Estimates from a network trained on simulations for real and hypothetical materials.

* NbC (001) with a Pb (111) overlayer: ML-r2SCAN+rVV10 (remark: this method failed a lab check) work of separation 1.01 J/m²
* crystalline Cr3Pt on amorphous HfO2 with 2 O/nm² between them: ML-r²SCAN (remark: a learned potential made the glass; this method failed a lab check) effective work function 4.39 eV
* Ge2Sb3Pt35 (Fm-3m): ML-r²SCAN formation energy -0.10 eV per atom
* Ga1 Rh2 Si1 Sr1 (P4/nmm): ML-r²SCAN bulk modulus 122 GPa
* NiH2P2O6·6H2O (P21/c), Ni(P) center, in the growth that favours it most: ML-r2SCAN+rVV10 with HSE06 band edges (remark: further charges may be stable) formation energy with Fermi level in mid gap 2.52 eV
* Co1 Rh5 Zr2 (P4/mmm): ML-r²SCAN predicted band gap 0.00 eV
* La1 O3 Sr2 (P4/nmm): ML-r²SCAN formation energy -2.99 eV per atom
* Al1 Sb1 Si1 (Imm2): ML-r2SCAN+rVV10, quasi-harmonic to first order mean linear thermal expansion at 300 K by r2SCAN 4.2 10⁻⁶/K
* SnSe2 monolayer/Ir (110) interface: ML-r2SCAN+rVV10 unrelaxed work of separation 4.90 J/m²
* NaZn2S(BS3) (P21/c): ML-r²SCAN predicted band gap 3.22 eV
* Zn3MoN4 (Pmn21), (120) surface: an ML model of the study of adsorption in HSE06 (starting from r2SCAN's structures) adsorption energy of H by HSE06 -0.02 eV
* Mg2 N3 Nb1 (Cc): ML-r²SCAN electronic permittivity 7.28